ML estimates for materials that may not exist (not calculations).

compound; symmetry; theory; ρ(300 K) [μΩ·cm]
rhombohedral TmTaIn4B4C; R-3m; ML-r²SCAN; 17.1
cubic ScZrRu2; Fm-3m; ML-r²SCAN; 4.8
Mo8As5; Pm; ML-r²SCAN; 108
Y9CrIn3Ga4; P4mm; ML-PBEsol; 75
hexagonal PdAg7; P-6m2; ML-r²SCAN; 2.60
monoclinic LaMg3Ni; P2_1/m; ML-PBEsol; 55
tetragonal Eu2CoO4; I4/mmm; ML-PBEsol; 48
monoclinic La2Cu2Si; C2/m; ML-r²SCAN; 141
orthorhombic Zr2NbAl3Ga12Fe; Amm2; ML-PBEsol+SOC; 42.1
monoclinic ThTi6N2; C2/m; ML-r²SCAN; 60
orthorhombic Ca2CuP; Amm2; ML-r²SCAN; 61
monoclinic Sr4Cd3Co4Si8; Cm; ML-r²SCAN; 56